Estimates, from a fitted model

# ML-estimated forbidden gap [eV]
GeSb4Te6.93Se0.07 | 0.38
Sn5Te8Au | 0.39
Cs0.9Rb0.1HgSb | 0.48
Nd2CoIrO6 | 0.36
K3Sm3Si2Se10 | 2.4
calcium arsenide | 1.6
SiBrO | 5.3
Bi1.75Sb0.25Te1.37Se1.63 | 0.22
Lu0.75Nd0.25VO4 | 3.6
Li4SmCuSeO5 | 2.9
orthorhombic Ba2InSbS5 (Pnma) | 2.4
Ba3Gd2P4S15.4O0.6 (Pbcn) | 3.4
CoBi3O6 | 1.9
orthorhombic Ba3Lu2P4S16 (Pbcn) | 3.3
NiTi2O6 | 1.6
Na2Zn3(GeS4)2 | 3.2
tetragonal Sr2SnO3Cl2 (P4/nmm) | 3.9
Ca3Sc2O6 | 5.4
orthorhombic Sn0.6Ge0.4S (Pnma) | 1.3
YbHgGeS4 (Ama2) | 2.2
AgAl0.33Ga0.67O2 | 2.6
Ca0.75Cd0.25CrO4 | 2.5
Pb0.87Sr0.13Se | 0.54
Ge0.1ClPb0.9 | 2.0
SrPb2SO6 | 3.8
SnH5CI2.2Br0.8N2 | 1.8
ZnAsS3 | 2.4
V4Na2O11 | 1.2
Cs2AgSbTe4 | 0.69
triclinic Gd2Pb4O7 (P-1) | 2.9
BAs2SbO8 | 4.1
BiOBr0.88Cl0.12 | 2.7